Machine-learning estimates, not calculations

{"formula": "I41/amd Sn(100) on R3m GeTe(11-20)", "xc": "surrogate r2SCAN+rVV10", "remark": "this method failed a lab check: work of separation", "work of separation [J/m²]": 0.7}
{"formula": "I4/mmm Pt2Si(112) on Pm-3m NiAl(110)", "xc": "surrogate r2SCAN+rVV10", "work of separation [J/m²]": 3.5}
{"formula": "AgMg(110) on Ti2N(111) (anti-rutile structure)", "xc": "surrogate r2SCAN+rVV10", "remark": "this method has passed no lab check, and failed one on pairs that react", "work of separation [J/m²]": 2.1}
{"formula": "Cmcm Zr3AlN(001) on I4/mmm In(110)", "xc": "surrogate r2SCAN+rVV10", "work of separation [J/m²]": 2.1}
{"formula": "cubic ScPt3(100) deposited on tetragonal NbPd3(001)", "xc": "surrogate r2SCAN+rVV10", "work of separation [J/m²]": 6}
{"formula": "tetragonal MnPt(110) deposited on cubic ScRh3(110)", "xc": "surrogate r2SCAN+rVV10", "work of separation [J/m²]": 4.2}
{"formula": "cubic PrH2(110) deposited on cubic LaRu2(110)", "xc": "surrogate r2SCAN+rVV10", "work of separation [J/m²]": 2.6}
{"formula": "Cu(001) in contact with ζ-Fe2N-structured V2C(110)", "xc": "surrogate r2SCAN+rVV10", "remark": "this method has passed no lab check, and failed one on pairs that react", "work of separation [J/m²]": 3.5}
{"formula": "R-3m NaLuS2(10-14) on I41/a BaMoO4(112)", "xc": "surrogate r2SCAN+rVV10", "work of separation [J/m²]": 0.8}
{"formula": "Pm-3m CsCl(110) on P-4m2 AlInAs2(100) [zincblende (110)]", "xc": "surrogate r2SCAN+rVV10", "work of separation [J/m²]": 0.4}
{"formula": "Ce(111) in contact with Mo-terminated A15-structured Mo3Si(001)", "xc": "surrogate r2SCAN+rVV10", "remark": "this method has passed no lab check, and failed one on pairs that react", "work of separation [J/m²]": 3.4}
{"formula": "cubic Ni(111) deposited on trigonal MgAl2C2(0001)", "xc": "surrogate r2SCAN+rVV10", "remark": "this method failed a lab check: work of separation", "work of separation [J/m²]": 2.4}
{"formula": "cubic Cs(100) deposited on orthorhombic CuSe2(101)", "xc": "surrogate r2SCAN+rVV10", "work of separation [J/m²]": 1.4}
{"formula": "cubic PaAs(100) deposited on rhombohedral KLuS2(10-14)", "xc": "surrogate r2SCAN+rVV10", "remark": "this method failed a lab check: work of separation", "work of separation [J/m²]": 1.4}
{"formula": "cubic PdCu3(110) deposited on cubic BaZrO3(110)", "xc": "surrogate r2SCAN+rVV10", "remark": "this method failed a lab check: work of separation", "work of separation [J/m²]": 1.3}
{"formula": "hexagonal LiPd(10-10) deposited on hexagonal ThIr5(10-10)", "xc": "surrogate r2SCAN+rVV10", "work of separation [J/m²]": 3.4}